Properties predicted by machine learning for materials that may not exist.

We ran ML-DFT (r2SCAN) on BiCu on amorphous HfSiO4 (remark: a learned potential made the glass) and found that its unrelaxed W_sep is 0.1 J m-2.

We ran ML-DFT (r2SCAN) on SbPt on amorphous Al2O3 (remark: a learned potential made the glass) and found that its unrelaxed W_sep is 0.2 J m-2.

We ran ML-DFT (r2SCAN) on crystalline W3Sc on amorphous ZrO2 (remark: a learned potential made the glass) and found that its unrelaxed W_sep is 4.1 J m-2.

When the crystalline Pb₃WC₄/a-Al₂O₃ interface is calculated with ML-DFT (r2SCAN) (remark: a learned potential made the glass), the unrelaxed W_sep is 0.6 J m-2.

We ran ML-DFT (r2SCAN) on the TiY/a-Al₂O₃ interface (remark: a learned potential made the glass) and found that its unrelaxed W_sep is 3.9 J m-2.

When Zr3Ir on amorphous HfSiO4 with 7 O/nm² between them is calculated with ML-DFT (r2SCAN) (remark: a learned potential made the glass), the unrelaxed W_sep is 2.4 J m-2.

When the Al₃Hf/a-SiO₂ interface is calculated with ML-DFT (r2SCAN) (remark: a learned potential made the glass), the unrelaxed W_sep is 0.8 J m-2.

We ran ML-DFT (r2SCAN) on the PtRu/a-HfSiO₄ interface, interfacial oxygen 2 nm⁻² (remark: a learned potential made the glass) and found that its unrelaxed W_sep is 1.1 J m-2.

We ran ML-DFT (r2SCAN) on the GaPb/a-HfO₂ interface, interfacial oxygen 4.5 nm⁻² (remark: a learned potential made the glass) and found that its unrelaxed W_sep is 2.3 J m-2.

When the Be₃Sn/a-HfO₂ interface is calculated with ML-DFT (r2SCAN) (remark: a learned potential made the glass), the unrelaxed W_sep is 2.5 J m-2.

We ran ML-DFT (r2SCAN) on crystalline Sb3HfC4 on amorphous HfO2 with 7 O/nm² between them (remark: a learned potential made the glass) and found that its unrelaxed W_sep is 2.6 J m-2.

When the crystalline Mo₃WN₄/a-HfO₂ interface, interfacial oxygen 7 nm⁻² is calculated with ML-DFT (r2SCAN) (remark: a learned potential made the glass), the unrelaxed W_sep is 3.6 J m-2.

When the largely disordered Sc₃Al/a-Al₂O₃ interface is calculated with ML-DFT (r2SCAN) (remark: a learned potential made the glass), the unrelaxed W_sep is 4.3 J m-2.

When the crystalline CoMo/a-HfO₂ interface, interfacial oxygen 4.5 nm⁻² is calculated with ML-DFT (r2SCAN) (remark: a learned potential made the glass), the unrelaxed W_sep is 2.8 J m-2.

We ran ML-DFT (r2SCAN) on crystalline TlTiN2 on amorphous ZrO2 (remark: a learned potential made the glass) and found that its unrelaxed W_sep is 1.8 J m-2.

We ran ML-DFT (r2SCAN) on the OTi/a-Al₂O₃ interface (remark: a learned potential made the glass) and found that its unrelaxed W_sep is 2.1 J m-2.

When the Be₃Cr/a-Al₂O₃ interface is calculated with ML-DFT (r2SCAN) (remark: a learned potential made the glass), the unrelaxed W_sep is 2.6 J m-2.

When the crystalline Ti₃MoN₄/a-HfO₂ interface, interfacial oxygen 4.5 nm⁻² is calculated with ML-DFT (r2SCAN) (remark: a learned potential made the glass), the unrelaxed W_sep is 4.4 J m-2.

We ran ML-DFT (r2SCAN) on crystalline Hf3TaC4 on amorphous Al2O3 (remark: a learned potential made the glass) and found that its unrelaxed W_sep is 1.4 J m-2.

We ran ML-DFT (r2SCAN) on largely disordered RuTl on amorphous HfO2 with 4.5 O/nm² between them (remark: a learned potential made the glass) and found that its unrelaxed W_sep is 1.9 J m-2.

When the OsCa/a-ZrO₂ interface is calculated with ML-DFT (r2SCAN) (remark: a learned potential made the glass), the unrelaxed W_sep is 2.9 J m-2.

We ran ML-DFT (r2SCAN) on the crystalline Ti₃WN₄/a-HfO₂ interface (remark: a learned potential made the glass) and found that its unrelaxed W_sep is 2.0 J m-2.

We ran ML-DFT (r2SCAN) on the largely disordered Au₃Al/a-Al₂O₃ interface (remark: a learned potential made the glass) and found that its unrelaxed W_sep is 1.5 J m-2.

When the Au₃Ti/a-HfO₂ interface is calculated with ML-DFT (r2SCAN) (remark: a learned potential made the glass), the unrelaxed W_sep is 2.2 J m-2.

When AlFe on amorphous Al2O3 with 2 O/nm² between them is calculated with ML-DFT (r2SCAN) (remark: a learned potential made the glass), the unrelaxed W_sep is 2.1 J m-2.

When the crystalline V₃AlN₄/a-Al₂O₃ interface, interfacial oxygen 7 nm⁻² is calculated with ML-DFT (r2SCAN) (remark: a learned potential made the glass), the unrelaxed W_sep is 3.6 J m-2.

We ran ML-DFT (r2SCAN) on largely disordered MoIr on amorphous ZrO2 with 2 O/nm² between them (remark: a learned potential made the glass) and found that its unrelaxed W_sep is 3.2 J m-2.

When FeNi on amorphous HfSiO4 is calculated with ML-DFT (r2SCAN) (remark: a learned potential made the glass), the unrelaxed W_sep is 1.2 J m-2.

We ran ML-DFT (r2SCAN) on the FeCu/a-HfSiO₄ interface (remark: a learned potential made the glass) and found that its unrelaxed W_sep is 0.8 J m-2.

We ran ML-DFT (r2SCAN) on the AuTi/a-HfO₂ interface, interfacial oxygen 2 nm⁻² (remark: a learned potential made the glass) and found that its unrelaxed W_sep is 3.3 J m-2.

When the crystalline AlV/a-ZrO₂ interface, interfacial oxygen 4.5 nm⁻² is calculated with ML-DFT (r2SCAN) (remark: a learned potential made the glass), the unrelaxed W_sep is 2.8 J m-2.

When the TcSi₃/a-ZrO₂ interface is calculated with ML-DFT (r2SCAN) (remark: a learned potential made the glass), the unrelaxed W_sep is 1.8 J m-2.